Machine-learning estimates, not calculations

## NbO (100) (Pm3̄m) on a SrTl (110) (Pm3̄m) substrate
ML-estimated r2SCAN+rVV10 results
W_sep: 1.68 J m⁻²

## HfMo₂ (100) (Fd3̄m) on a BiO₂ (100) (C2/c) substrate
ML-estimated r2SCAN+rVV10 results
remark: this method failed a lab check: work of separation
W_sep: 6.82 J m⁻²

## In (101) (I4/mmm) on a Nb₅Ge₃ (101) (I4/mcm) substrate
ML-estimated r2SCAN+rVV10 results
W_sep: 2.36 J m⁻²

## TbAs (100) (Fm3̄m) on a C (111) (Fd3̄m) substrate
ML-estimated r2SCAN+rVV10 results
remark: this method failed a lab check: work of separation
W_sep: 2.89 J m⁻²

## Pd (111) (Fm3̄m) on a ScSe (100) (Fm3̄m) substrate
ML-estimated r2SCAN+rVV10 results
W_sep: 3 J m⁻²

## NiCl₂ (0001) (R3̄m) on a HfO₂ (101) (P4₂/nmc) substrate
ML-estimated r2SCAN+rVV10 results
W_sep: 0.39 J m⁻²

## Pm-3m CsPbBr3(100) on Pm-3m CsPbCl3(110)
ML-estimated r2SCAN+rVV10 results
W_sep: 0.3 J m⁻²

## AuZn (111) (Pm3̄m) on a HfIr₃ (100) (Pm3̄m) substrate
ML-estimated r2SCAN+rVV10 results
W_sep: 3.86 J m⁻²

## MgAg (110) (Pm3̄m) on a Cr₂AlC (0001) (P6₃/mmc) substrate
ML-estimated r2SCAN+rVV10 results
W_sep: 3.03 J m⁻²

## Zr₃Te (101) (I4̄) on a PdTe (101̄0) (P6₃/mmc) substrate
ML-estimated r2SCAN+rVV10 results
W_sep: 2.45 J m⁻²

## Ti₅Si₄ (001) (P4₁2₁2) on a V (110) (Im3̄m) substrate
ML-estimated r2SCAN+rVV10 results
W_sep: 3.97 J m⁻²

## Fm-3m Ir(110) on Pmmn Cu3Sn(100)
ML-estimated r2SCAN+rVV10 results
W_sep: 3.92 J m⁻²

## YGe₃ (010) (Cmcm) on a Ru₂Si (001) (Pnma) substrate
ML-estimated r2SCAN+rVV10 results
W_sep: 3.68 J m⁻²

## Fm-3m LaP(100) on F-43m ZnTe(100)
ML-estimated r2SCAN+rVV10 results
W_sep: 1.04 J m⁻²

## Ag (110) (Fm3̄m) on a CaMg₂Sb₂ (101̄1) (P3̄m1) substrate
ML-estimated r2SCAN+rVV10 results
remark: this method failed a lab check: work of separation
W_sep: 1.07 J m⁻²

## HfW₂ (110) (Fd3̄m) on a RuO₂ (100) (P4₂/mnm) substrate
ML-estimated r2SCAN+rVV10 results
W_sep: 6.23 J m⁻²

## CuAl2-type W₂B (101)–Re (0001) interface
ML-estimated r2SCAN+rVV10 results
remark: this method has passed no lab check, and failed one on pairs that react
W_sep: 5.49 J m⁻²

## Fm-3m Cu(111) on P4/nmm Ba2OTe(001)
ML-estimated r2SCAN+rVV10 results
remark: this method failed a lab check: work of separation
W_sep: 0.77 J m⁻²

## Rh(001) on Ca-ended CaTiO3(010) (orthorhombic perovskite structure)
ML-estimated r2SCAN+rVV10 results
remark: this method failed a lab check: a work of adhesion's change between two substrates
W_sep: 1.31 J m⁻²

## Nb₂Se₃ (101̄) (P2₁/m) on a La₂O₂Te (101) (I4/mmm) substrate
ML-estimated r2SCAN+rVV10 results
remark: this method failed a lab check: work of separation
W_sep: 0.57 J m⁻²

## Si-ended W5Si3-type W₅Si₃ (110)–RuAl (110) interface
ML-estimated r2SCAN+rVV10 results
remark: this method has passed no lab check, and failed one on pairs that react
W_sep: 3.93 J m⁻²

## R-3m RbErS2(10-14) on P-3m1 Tm2O2S(01-11)
ML-estimated r2SCAN+rVV10 results
W_sep: 0.66 J m⁻²

## GaN (112̄0) (P6₃mc) on a Cu₂ZnSnS₄ (001) (I4̄) substrate
ML-estimated r2SCAN+rVV10 results
W_sep: 1.34 J m⁻²

## Ag (100) (Fm3̄m) on a Co₂Si (101) (Pnma) substrate
ML-estimated r2SCAN+rVV10 results
W_sep: 2.67 J m⁻²

## CdS (100) (F4̄3m) on an Ag₃PO₄ (100) (P4̄3n) substrate
ML-estimated r2SCAN+rVV10 results
W_sep: 1.06 J m⁻²

## Sm₂O₂Te (103) (I4/mmm) on a CuGaO₂ (011̄2) (R3̄m) substrate
ML-estimated r2SCAN+rVV10 results
W_sep: 1.02 J m⁻²

## HfN (100) (Fm3̄m) on a Te (101̄0) (P3₁21) substrate
ML-estimated r2SCAN+rVV10 results
remark: this method failed a lab check: work of separation
W_sep: 1.64 J m⁻²

## NbTe₂ (201̄) (C2/m) on a Si₂N₂O (100) (Cmc2₁) substrate
ML-estimated r2SCAN+rVV10 results
remark: this method failed a lab check: work of separation
W_sep: 0.67 J m⁻²

## Fm-3m Pd(111) on I-42d CuInS2(101)
ML-estimated r2SCAN+rVV10 results
remark: this method failed a lab check: work of separation
W_sep: 1.89 J m⁻²

## ThNi₂ (101̄0) (P6/mmm) on a PtSn₂ (111) (Fm3̄m) substrate
ML-estimated r2SCAN+rVV10 results
W_sep: 2.82 J m⁻²

## ScNiBi (110) (F4̄3m) on a Ca₄P₂O (001) (I4/mmm) substrate
ML-estimated r2SCAN+rVV10 results
W_sep: 0.96 J m⁻²

## LaNi₂ (110) (Fd3̄m) on a Mo₃Ga (100) (Pm3̄n) substrate
ML-estimated r2SCAN+rVV10 results
W_sep: 3.58 J m⁻²